Surrogate-model predictions for materials that may not exist (not calculations)

- EuLa3Ca4O10 [P-3m1]: ML-HSE electronic permittivity 3.63
- BaB4O7 [P312]: ML-r²SCAN electronic permittivity 3.02
- Co2GeO4 [R-3m]: ML-HSE electronic permittivity 4.16
- BaCuLaS3 [I-4m2]: ML-r²SCAN electronic permittivity by r2SCAN 6.33
- MgK2O2 [Ibam]: ML-HSE06, on the structure from r2SCAN electronic permittivity in HSE06 2.64
- ScCoCu2O5 [R32]: ML-r2SCAN+U and HSE06 electronic permittivity 5.39
- MgCuYBaO5 [P4mm]: ML-PBEsol+U electronic permittivity 7.67
- Sc2Mg2O5 [R-3m]: ML-HSE electronic permittivity 3.36
- PtCu2Ho2Ca3O10 [C2/m]: ML-HSE electronic permittivity 4.17
- WNb7Li7O24 [R3]: ML-r2SCANh electronic permittivity 4.65
- Hf2ZnS5 [Cmcm]: ML-r²SCAN electronic permittivity 6.74
- HgSr4F10 [I4/m]: ML-r²SCAN electronic permittivity 2.32
- Ca2InSbO6 [C2/m]: ML-HSE electronic permittivity 3.68
- Zn2SeS [Pna21]: ML-r2SCANh electronic permittivity 5.58
- Ba3Sb4TeSe8 [P-3m1]: ML-HSE electronic permittivity 12.1
- WSc2N4 [Fmm2]: ML-r²SCAN electronic permittivity by r2SCAN 9.1
- RuCaF6 [P-1]: ML-HSE electronic permittivity 2.28
- PdTl2LuRbCl8 [Pbcn]: ML-r²SCAN electronic permittivity by r2SCAN 3.52
- Mn2TiO4 [P42/mbc]: ML-HSE electronic permittivity 4.69
- RuRb3H7 [P42/mnm]: ML-HSE electronic permittivity 2.89
- In2FeSiSe6 [C2]: ML-r²SCAN electronic permittivity by r2SCAN 7.39
- LiInP2O7 [I4/mmm]: ML-HSE electronic permittivity 2.63
- Ni2Ge3O8 [Cmce]: ML-HSE electronic permittivity 3.80
- Ga5In10Al5Sb12P8 [R3m]: ML-r²SCAN electronic permittivity by r2SCAN 12.6
- Sr10As2Se7 [P21/c]: ML-r²SCAN electronic permittivity by r2SCAN 5.37
- ScGa3Se3S3 [P31]: ML-HSE electronic permittivity 5.92
- ZnNb4Be7O19 [R3]: ML-HSE electronic permittivity 4.40
- NbMgO2 [R-3m]: ML-PBEsol+U electronic permittivity 7.09
- Al2SiS [I-42d]: ML-r²SCAN electronic permittivity by r2SCAN 8.6
- ZnMn(CO3)2 [R-3]: ML-r2SCAN+U and HSE06 electronic permittivity 3.06
- Mg2SiGeAs4 [I-42d]: ML-HSE electronic permittivity 9.0
- PaLi5K3BF16 [P-1]: ML-HSE electronic permittivity 1.91